# Neural-network predictions for materials that may not exist (not simulated directly)

We ran ML-r2SCAN+U on Co2(SO3)F2 [Pnma, No. 62] (300 K) and found that its phonon thermal conductivity κph in grains of size 100 nm is 2.96 W m-1 K-1.
We ran ML-DFT (r2SCAN) on La2YInO6 [P21/c, No. 14] (300 K) and found that its phonon thermal conductivity κph in grains of size 100 nm is 1.99 W m-1 K-1.
We ran ML-DFT (r2SCAN) on Ra2CuO2F2 [P-1, No. 2] (300 K) and found that its phonon thermal conductivity κph in grains of size 100 nm is 1.85 W m-1 K-1.
We ran ML-r2SCAN+rVV10 on SiTeS [Cmmm] (at 300 K) and found that its phonon thermal conductivity κph in grains of size 100 nm is 3.80 W m-1 K-1.